Surrogate-model predictions

ML-estimated r²SCAN+rVV10 gives P4/mmm PdHg(101) on P4/nmm LaCuOS(101) (remark: this method failed a lab check: work of separation) an ideal work of separation (W<sub>sep</sub>) of 0.92 J m⁻².
ML-estimated r²SCAN+rVV10 predicts that V<sub>8</sub>N(100) [P4<sub>2</sub>/mnm] grown on PaAs(100) [Fm-3m] has an ideal work of separation (W<sub>sep</sub>) of 3.64 J m⁻².
ML-estimated r²SCAN+rVV10 gives Al(111) on Y-ended YB2(0001) (aluminium diboride structure) (remark: this method has passed no lab check, and failed one on pairs that react) a separation work of 2.4 J m⁻².
ML-estimated r²SCAN+rVV10 gives AgAuF<sub>4</sub>(112) [I4/mcm] grown on Sr<sub>2</sub>NI(0001) [R-3m] an ideal work of separation (W<sub>sep</sub>) of 1.03 J m⁻².
ML-estimated r²SCAN+rVV10 predicts that Au(111) [Fm-3m] grown on ZrC(100) [Fm-3m] has an ideal work of separation (W<sub>sep</sub>) of 2.06 J m⁻².
ML-estimated r²SCAN+rVV10 predicts that RbLaS2(10-14) [R-3m] on a BaSb2O6(11-20) [P-31m] substrate has an ideal work of separation (W<sub>sep</sub>) of 0.74 J m⁻².
ML-estimated r²SCAN+rVV10 gives KSnAs(10-10) [P6<sub>3</sub>mc] grown on PbClF(001) [P4/nmm] an ideal work of separation (W<sub>sep</sub>) of 0.37 J m⁻².
ML-estimated r²SCAN+rVV10 predicts that CsBr(110) [Pm-3m] grown on Tb<sub>2</sub>O<sub>2</sub>Te(103) [I4/mmm] has an ideal work of separation (W<sub>sep</sub>) of 0.43 J m⁻².
ML-estimated r²SCAN+rVV10 predicts that VFeSb(100) [F-43m] grown on SrZrO<sub>3</sub>(100) [Pm-3m] has an ideal work of separation (W<sub>sep</sub>) of 1.67 J m⁻².
ML-estimated r²SCAN+rVV10 gives I4/mmm La2BiO2(103) on Fm-3m Yb(111) an ideal work of separation (W<sub>sep</sub>) of 1.37 J m⁻².
ML-estimated r²SCAN+rVV10 gives P-6m2 WC(10-10) on P4/nmm TaMoN(001) an ideal work of separation (W<sub>sep</sub>) of 2.43 J m⁻².
ML-estimated r²SCAN+rVV10 gives Fm-3m LaS(100) on Fm-3m NaH(100) (remark: this method failed a lab check: work of separation) an ideal work of separation (W<sub>sep</sub>) of 0.43 J m⁻².